Machine-learning estimates, not calculations

{"compound": "Tc(0001) [P63/mmc] on NbAs(001) [I41md]", "method": "surrogate r2SCAN+rVV10", "work of separation [J/m²]": 4.78}
{"compound": "CuSe2(101) [Pnnm] on PrOCl(001) [P4/nmm]", "method": "surrogate r2SCAN+rVV10", "remark": "this method failed a lab check: work of separation", "work of separation [J/m²]": 0.29}
{"compound": "RuB2(100) [Pmmn] on PbS(111) [Fm-3m]", "method": "surrogate r2SCAN+rVV10", "remark": "this method failed a lab check: work of separation", "work of separation [J/m²]": 1.07}
{"compound": "Bi(0001) [R-3m] on NbRh3(100) [Pm-3m]", "method": "surrogate r2SCAN+rVV10", "work of separation [J/m²]": 2.43}